Rough figures, taken from calculations and perturbed at random

BeO, In_Be + V_Be complex with charge -1, wurtzite by approximate r2SCAN → migration enthalpy (within the (0 0 1) plane) 2.4 eV
WS2 [P63/mmc], chlorine hopping via vacancies, bulk 2H, on S's site, paired with a vacancy of S, charge +1 by approximate HSE06 (remark: At the highest saddle the closed shell isn't the lowest electronic state) → migration energy (at least along [1 0 0]) 3.19 eV
ZnS, Li_Zn + V_Zn complex in the -3 charge state, zinc-blende by approximate HSE06 (remark: The guest and the vacancy have formal charges of one sign, so they may repel, and be kept together only by the definition) → diffusion barrier (in all three dimensions) 1.2 eV
α-quartz SiO2, Au(i) [-1] by approximate HSE06 → migration energy (along [0 0 1]) 0.38 eV